Estimates for ideal, clean interfaces

Task: estimate the estimated r2SCAN+rVV10 result for TmIn₃(110) with a TaB(010) overlayer.
Answer: work of separation (WoS) 3.5 J/m²

Q: What does estimated r2SCAN+rVV10 give for Mg(0001)/HfSi₂(101) (remark: this method has passed no lab check, and failed one on pairs that react)?
A: The interfacial cleavage energy is 1.8 J/m².

Task: estimate the estimated r2SCAN+rVV10 result for Ni(110) with a VN(100) overlayer.
Answer: work of separation (WoS) 3 J/m²

Q: What does estimated r2SCAN+rVV10 give for Li(110) with a NiSb(10-11) overlayer?
A: The work of separation (WoS) is 2 J/m².

Q: What does estimated r2SCAN+rVV10 give for PdHg(110) with a hexagonal La(0001) overlayer?
A: The work of separation (WoS) is 2.4 J/m².

Q: What does estimated r2SCAN+rVV10 give for Pm-3m ZrRh3(111) on P-3m1 TiTe2(0001)?
A: The work of separation (WoS) is 1.9 J/m².

Task: estimate the estimated r2SCAN+rVV10 result for Pm-3m PdCu3(111) on Fd-3m YPt2(111).
Answer: work of separation (WoS) 3.4 J/m²

Q: What does estimated r2SCAN+rVV10 give for P63/mmc Ta2AlC(0001) on P63/mmc NiSb(0001)?
A: The work of separation (WoS) is 4.5 J/m².

Q: What does estimated r2SCAN+rVV10 give for Pm-3m ScPd3(100) on I41/amd YSi2(101)?
A: The work of separation (WoS) is 3.3 J/m².

Task: estimate the estimated r2SCAN+rVV10 result for Fm-3m Na2O(110) on F-43m ZnS(100).
Answer: work of separation (WoS) 1.2 J/m²

Q: What does estimated r2SCAN+rVV10 give for InGaO₃(0001) with a VB₂(10-11) overlayer (remark: this method failed a lab check: work of separation)?
A: The work of separation (WoS) is 1.5 J/m².

Task: estimate the estimated r2SCAN+rVV10 result for Au(001)/RuO₂(100) (remark: this method has passed no lab check, and failed one on pairs that react).
Answer: interfacial cleavage energy 1 J/m²

Task: estimate the estimated r2SCAN+rVV10 result for SiSe₂(010) with an YMg(100) overlayer (remark: this method failed a lab check: work of separation).
Answer: work of separation (WoS) 3 J/m²

Task: estimate the estimated r2SCAN+rVV10 result for Im-3m Ta(100) on Pm-3m TiTc(100).
Answer: work of separation (WoS) 5.2 J/m²

Task: estimate the estimated r2SCAN+rVV10 result for NiGe(011) with an Y₂BiO₂(001) overlayer.
Answer: work of separation (WoS) 2.4 J/m²

Task: estimate the estimated r2SCAN+rVV10 result for P6/mmm YCu5(0001) on Pnma LaAsTe(101) (remark: this method failed a lab check: work of separation).
Answer: work of separation (WoS) 1.5 J/m²